Estimated by a model fitted to DFT

Compound; Case; Functional; Remark; Result
monoclinic HfO₂; pair made of an I-on-O substitution and interstitial Cr; surrogate DFT-HSE06; -; pairing energy for I_O³⁺ + Crᵢ⁴⁺ -> (I_O-Crᵢ)⁷⁺ (isolated defects minus complex) -2 eV
4H-SiC; pair made of a Be-on-C substitution and a Li-on-C substitution; ML-estimated DFT-HSE06; shallow levels aren't counted; (2+/1+) defect level above the top of the valence band 0.16 eV